Au(111) bonded to delafossite-type PdCoO2(01−12) / ML-r2SCAN+rVV10 (remark: this method failed a lab check) / separation work 1.44 J m-2
monoclinic Sr3Po2S [Cc, #9] / ML-r2SCAN+rVV10 / isotope-pure κ_ph at T = 300 K, averaged over directions (BTE, r2SCAN) 1.07 W/m·K
amorphous B26Fe62P12 / ML-r²SCAN (remark: a learned potential made the glass) / density (d) 6.79 g/cc
β-In0.5Al1.5O3/β-In0.25Al0.75GaO3 interface grown on β-Ga2O3(001) / an ML model of a dielectric-dependent hybrid + spin-orbit coupling (remark: this method failed a lab check) / valence band offset of β-Al1.5In0.5O3 with respect to β-Al0.75In0.25GaO3 -0.24 eV